ML estimates for possibly hypothetical materials

At the ML-r²SCAN level, a dilute Ru solute in V (vanadium) (#223) shows a heat of solution ΔH_sol from the pure element of -1.08 eV.
According to ML-r²SCAN+rVV10, non-crystalline S0.76Ga0.22As0.02 (remark: a learned potential made the glass) has a formation energy per atom of -0.28 eV/atom.
According to ML-HSE06, Cu2ZnIn2S5 (Cm) has a predicted electronic band gap of 1.18 eV.
According to ML-r²SCAN+rVV10, a bilayer of Ni2SbTe2 (remark: this method failed a lab check) has a separation work of 0.423 J/m2.